Estimates for ideal, clean interfaces

At the surrogate r2SCAN+rVV10 level, Fd-3m SrPd2(100) on Pm-3m ErMg(110) shows an ideal work of separation of 2.67 J/m2. At the surrogate r2SCAN+rVV10 level, body-centered cubic W(100) on As$_{2}$Te$_{3}$(001) (remark: this method failed a lab check: work of separation) shows an ideal work of separation of 3.69 J/m2. At the surrogate r2SCAN+rVV10 level, MoSi$_{2}$(110) on LaB$_{6}$(111) shows an ideal work of separation of 2.27 J/m2. According to surrogate r2SCAN+rVV10, Pm-3m ScRh3(100) on P42/mnm CoGa3(001) has an ideal work of separation of 4.89 J/m2. At the surrogate r2SCAN+rVV10 level, the rutile-structured SiO$_{2}$(110)–La(001) interface (remark: this method failed a lab check: a work of adhesion's change between two substrates) shows an ideal work of separation of 1.71 J/m2. According to surrogate r2SCAN+rVV10, Pnma Ni2Ge(001) on P-6m2 WC(10-10) has an ideal work of separation of 4.31 J/m2. According to surrogate r2SCAN+rVV10, ZrSi$_{2}$(021) on Li$_{2}$Te(111) (remark: this method failed a lab check: work of separation) has an ideal work of separation of 0.46 J/m2. At the surrogate r2SCAN+rVV10 level, WTe$_{2}$(001) on CaTi$_{2}$O$_{4}$(010) shows an ideal work of separation of 0.78 J/m2. At the surrogate r2SCAN+rVV10 level, Nb$_{3}$Se$_{4}$(10$\bar{1}$0) on AlF$_{3}$(11$\bar{2}$0) (remark: this method failed a lab check: work of separation) shows an ideal work of separation of 0.76 J/m2. At the surrogate r2SCAN+rVV10 level, AlN(0001)A on SnSe(100) (Pnma) shows an ideal work of separation of 1.6 J/m2. According to surrogate r2SCAN+rVV10, InGaN$_{2}$(010) [wurtzite (10-10)] on Sr$_{2}$TiO$_{4}$(001) has an ideal work of separation of 1.15 J/m2. According to surrogate r2SCAN+rVV10, TaO$_{2}$(110) on trigonal La$_{2}$O$_{3}$(0001) (remark: this method failed a lab check: work of separation) has an ideal work of separation of 1.96 J/m2. At the surrogate r2SCAN+rVV10 level, FeNi$_{3}$(110) on polar orthorhombic ZrO$_{2}$(100) (remark: this method failed a lab check: work of separation) shows an ideal work of separation of 1.88 J/m2. According to surrogate r2SCAN+rVV10, CaMg$_{2}$N$_{2}$(0001) on RuTe$_{2}$(111) has an ideal work of separation of 0.95 J/m2. According to surrogate r2SCAN+rVV10, Pm-3n Nb3Te(100) on C2221 Y3TaO7(010) (remark: this method failed a lab check: work of separation) has an ideal work of separation of 1.52 J/m2. At the surrogate r2SCAN+rVV10 level, Ru(0001) on TiN(001) (rock salt structure) (remark: this method has passed no lab check, and failed one on pairs that react) shows an ideal work of separation of 2.77 J/m2.